Output of a DFT surrogate for possibly hypothetical materials:

We ran ML-r2SCAN+rVV10 on a TiAl3(001)/MnTe(10-10) junction, fit 3 (remark: this method failed a lab check) and found that its work of separation per unit area is 1.6 J/m².
When a BaMoO3(100)/Sr4P2O(001) junction is calculated with ML-r2SCAN+rVV10 (remark: this method failed a lab check), the work of separation per unit area is 1.6 J/m².